According to an ML model of the study of adsorption in HSE06+D4 (starting from r2SCAN+rVV10's structures), the (010) surface plane of GaTaO4 (gallium tantalate) (Cmmm) has an adsorption energy of CO by HSE06+D4 of -0.42 eV. At the ML-r²SCAN level, NbIr on ZnO(000-1) shows an interface energy of -0.73 J/m².